Properties predicted by machine learning (not simulated directly):

Q: What does ML-r2SCAN give for OsFe15 [Pm-3m]?
A: The cohesive energy (E_coh) is 4.87 eV atom⁻¹.

Task: estimate the ML-r2SCAN result for Mn3Ga [Pm-3m].
Answer: cohesive energy (E_coh) 3.27 eV atom⁻¹

Q: What does ML-r2SCAN+rVV10 give for Al3BN4 [Cm]?
A: The cohesive energy (E_coh) is 5.98 eV atom⁻¹.

Q: What does ML-r2SCAN give for K2PbUO6 [P312]?
A: The cohesive energy (E_coh) is 4.92 eV atom⁻¹.

Task: estimate the ML-r2SCAN result for LiCaInN2 [P21/c].
Answer: cohesive energy (E_coh) 3.75 eV atom⁻¹

Task: estimate the ML-r2SCAN+rVV10 result for Ca3Bi2Sb [P63/mcm].
Answer: cohesive energy (E_coh) 3.37 eV atom⁻¹

Q: What does ML-r2SCAN give for La18Al6In3AgCl4 [P4/mmm]?
A: The cohesive energy (E_coh) is 4.19 eV atom⁻¹.

Q: What does ML-r2SCAN give for NbVZn2F12 [P-1]?
A: The cohesive energy (E_coh) is 4.57 eV atom⁻¹.

Q: What does ML-r2SCAN give for Mg10Ga10SnPd2 [I4/mmm]?
A: The cohesive energy (E_coh) is 2.68 eV atom⁻¹.

Task: estimate the ML-r2SCAN result for YHf2S4 [Cmcm].
Answer: cohesive energy (E_coh) 6.02 eV atom⁻¹

Q: What does ML-r2SCAN give for Ca2Pt3Zn8Al6 [R-3m]?
A: The cohesive energy (E_coh) is 3.40 eV atom⁻¹.

Task: estimate the ML-r2SCAN result for Sr2Cu2BiAs2Pd2 [P3m1].
Answer: cohesive energy (E_coh) 3.70 eV atom⁻¹

Task: estimate the ML-r2SCAN result for CaAu3 [Imma].
Answer: cohesive energy (E_coh) 3.67 eV atom⁻¹

Task: estimate the ML-r2SCAN+rVV10 result for KAl3N2S2 [I-4m2].
Answer: cohesive energy (E_coh) 4.90 eV atom⁻¹

Task: estimate the ML-r2SCAN result for Al3Ge2SbRh12 [P-62m].
Answer: cohesive energy (E_coh) 5.31 eV atom⁻¹

Task: estimate the ML-r2SCAN result for Mg2GaSr3 [Cm].
Answer: cohesive energy (E_coh) 2.08 eV atom⁻¹